Machine-learning estimates, not calculations

## 2H-WSe2 in P63/mmc, C on W's site next to Hf on W's site
surrogate HSE results
E$_{b}$ for C$_{\mathrm{W}}$ (q = 0) + Hf$_{\mathrm{W}}$ (q = 0) ⇌ (C$_{\mathrm{W}}$–Hf$_{\mathrm{W}}$) (q = 0) (energy cost of separating the pair): 0.71 eV

## wurtzite ZnO in P6$_{3}$mc, pair made of niobium incorporated on the zinc sublattice and a carbon interstitial defect
ML-estimated HSE results
E$_{b}$ for Nb$_{\mathrm{Zn}}$ (q = +1) + C$_{\mathrm{i}}$ (q = 0) ⇌ (Nb$_{\mathrm{Zn}}$–C$_{\mathrm{i}}$) (q = +1) (energy cost of separating the pair): 0.72 eV

## zinc-blende InP, pair made of phosphorus on the indium site and a lithium interstitial defect
ML-predicted HSE results
E$_{b}$ for P$_{\mathrm{In}}$ (q = +2) + Li$_{\mathrm{i}}$ (q = +1) ⇌ (P$_{\mathrm{In}}$–Li$_{\mathrm{i}}$) (q = +3) (energy cost of separating the pair): -0.64 eV

## zinc-blende GaAs in F$\bar{4}$3m, pair made of hafnium incorporated on the gallium sublattice and silicon incorporated on the arsenic sublattice
estimated HSE results
E$_{b}$ for E$_{F}$ at midgap (energy cost of separating the pair): 0.41 eV

## wurtzite GaN in P63mc, C on Ga's site next to W on Ga's site
ML-estimated HSE results
E$_{b}$ for E$_{F}$ at the VBM (energy cost of separating the pair): -0.47 eV

## 4H-SiC in P6$_{3}$mc, pair made of vanadium incorporated on the silicon sublattice and vanadium incorporated on the silicon sublattice
estimated HSE results
E$_{b}$ for vanadium$_{\mathrm{Si}}$ (q = -1) + vanadium$_{\mathrm{Si}}$ (q = -1) ⇌ (vanadium$_{\mathrm{Si}}$–vanadium$_{\mathrm{Si}}$) (q = -2) (energy cost of separating the pair): -0.22 eV

## 2H-AlN, pair made of zinc incorporated on the aluminum sublattice and a chlorine interstitial defect
estimated HSE results
E$_{b}$ for Zn$_{\mathrm{Al}}$ (q = -1) + Cl$_{\mathrm{i}}$ (q = 0) ⇌ (Zn$_{\mathrm{Al}}$–Cl$_{\mathrm{i}}$) (q = -1) (energy cost of separating the pair): 0.5 eV

## alpha-quartz SiO$_{2}$ in P3$_{2}$21, pair made of a silicon vacancy and a sodium interstitial defect
ML-estimated HSE results
E$_{b}$ for V$_{\mathrm{Si}}$ (q = -3) + Na$_{\mathrm{i}}$ (q = +1) ⇌ (V$_{\mathrm{Si}}$–Na$_{\mathrm{i}}$) (q = -2) (energy cost of separating the pair): 4.91 eV